Estimates for ideal, clean interfaces

ML-predicted r²SCAN+rVV10 run on C15 PrMg₂(110) deposited on rhombohedral RbNdS₂(101̄4) (remark: this method failed a lab check: work of separation) finished: work of interfacial separation = 0.88 J/m^2
ML-predicted r²SCAN+rVV10 run on trigonal SnSe₂(0001) deposited on cubic MgSe(100) finished: work of interfacial separation = 0.26 J/m^2
ML-predicted r²SCAN+rVV10 run on fcc Ag(111) deposited on B2 TbMg(110) finished: work of interfacial separation = 2.07 J/m^2
ML-predicted r²SCAN+rVV10 run on tetragonal MoO₂(100) deposited on trigonal GaPO₄(0001) (remark: this method failed a lab check: work of separation) finished: work of interfacial separation = 1.52 J/m^2
ML-predicted r²SCAN+rVV10 run on Immm V3B4(001) on R-3m GaGeTe(0001) (remark: this method failed a lab check: work of separation) finished: work of interfacial separation = 1.55 J/m^2
ML-predicted r²SCAN+rVV10 run on rock-salt TbTe(100) deposited on tetragonal CoGa₃(001) finished: work of interfacial separation = 1.62 J/m^2
ML-predicted r²SCAN+rVV10 run on Fm-3m LaMg3(110) on P63/mmc Zn(0001) finished: work of interfacial separation = 1.77 J/m^2
ML-predicted r²SCAN+rVV10 run on cubic YSb(100) deposited on CsCl-type SmRh(100) finished: work of interfacial separation = 2.35 J/m^2
ML-predicted r²SCAN+rVV10 run on trigonal ZrTe₂(0001) deposited on tetragonal Y₂BiO₂(001) finished: work of interfacial separation = 1.89 J/m^2
ML-predicted r²SCAN+rVV10 run on Ti(0001)/scheelite-structured LiYF₄(101) (remark: this method failed a lab check: a work of adhesion's change between two substrates) finished: work of separation (WoS) = 1.01 J/m^2
ML-predicted r²SCAN+rVV10 run on P42/mnm MoO2(100) on Pm-3m LaZn(110) finished: work of interfacial separation = 2.16 J/m^2
ML-predicted r²SCAN+rVV10 run on fcc Ag(100) deposited on tetragonal BaTe₃(101) (remark: this method failed a lab check: work of separation) finished: work of interfacial separation = 1.05 J/m^2
ML-predicted r²SCAN+rVV10 run on cubic NiAl(110) deposited on L12 ScRh₃(100) finished: work of interfacial separation = 4.32 J/m^2
ML-predicted r²SCAN+rVV10 run on cubic Ca(110) deposited on rhombohedral Ga₃PO₇(112̄0) (remark: this method failed a lab check: work of separation) finished: work of interfacial separation = 3.42 J/m^2
ML-predicted r²SCAN+rVV10 run on trigonal SnSe₂(0001) deposited on cubic GaAs(111)A finished: work of interfacial separation = 0.82 J/m^2
ML-predicted r²SCAN+rVV10 run on hexagonal Sr(0001) deposited on trigonal Sm₂O₂S(0001) (remark: this method failed a lab check: work of separation) finished: work of interfacial separation = 1.17 J/m^2